Output of a DFT surrogate for real and hypothetical materials

HgLi2U2O8 in P21/c by ML-r2SCAN shifted to the HSE06 gap -> birefringence at long wavelengths 0.096